Machine-learning estimates, not calculations

formula; symmetry; system; method; remark; result
monoclinic HfO2; -; fluorine atom occupying an oxygen site next to molybdenum in place of one hafnium atom; ML-predicted HSE06; -; binding energy (Fermi level at the host's own trapped hole's level) -0.57 eV
4H-SiC; P63mc; In-on-Si substitution paired with a single Si atom replacing C at nearest-neighbour distance; ML-estimated HSE06; shallow levels aren't counted; +1/0 thermodynamic level below the CBM 2.36 eV
θ-Al2O3; -; nearest-neighbour configuration of an empty O lattice site and a single B atom replacing Al; surrogate HSE06; shallow levels aren't counted; ε(0/-1) above the valence band maximum 6.5 eV
α-quartz SiO2; -; As at a site normally held by Si as a nearest neighbour of the K_i defect; surrogate HSE06; -; binding energy with the Fermi level at the conduction band's bottom 0.68 eV
monoclinic ZrO2; P21/c, #14; calcium on the zirconium site neighboring the vanadium interstitial; estimated HSE06; -; pair binding energy (Ca_Zr⁰ + vanadium_i³⁺ ⇌ (Ca_Zr-vanadium_i)³⁺, positive if bound) 0.49 eV